Formula	Space group	Theory	Remark	Result
monoclinic Pu3Cu5Se2Cl30	No. 5	ML-r2SCAN+rVV10	-	m_e* 19.3 m₀
trigonal Ta3Ti13Au6C9N6	No. 164	ML-DFT-r2SCAN	-	formation energy from the elements -1.08 eV per atom
SrGeO3/LaSc0.75Y0.25O3 on SrZrO3(001)	-	an ML model of a dielectric-dependent hybrid + SOC	this method failed a lab check	valence band discontinuity ΔE_v (positive if higher in SrGeO3) 0.31 eV
amorphous SiO2/HfO2 with a dipole layer of Bi oxide	-	ML-DFT-r2SCAN	a learned potential made the glass; this method failed a lab check; the HfO2 is largely crystalline	threshold voltage shift ΔV_th -0.719 V
NiTl/a-HfSiO4, interfacial oxygen 7 nm⁻²	-	ML-DFT-r2SCAN	a learned potential made the glass; this method failed a lab check	metal gate effective work function 4.96 eV
triclinic Zn7Be8RhS16	No. 1	ML-DFT-r2SCAN	-	G 45.6 GPa
trigonal La6Mn3Al3Pd4Pt8	No. 164	ML-DFT-r2SCAN	-	Drude plasma frequency 2.29 eV
monoclinic C13H13OP	No. 7	ML-DFT-HSE06	-	estimated bandgap 4.60 eV